Approximate values from a learned model for known or invented materials.

ML-r2SCAN+U run on BaCaCo₂O₅ [#123], neutral missing calcium atom, Ca-rich finished: formation enthalpy = 8.59 eV
ML-DFT (r2SCAN) run on ZrSi₂Ge₂ [#164], neutral missing germanium atom, Ge-rich finished: formation enthalpy = 0.79 eV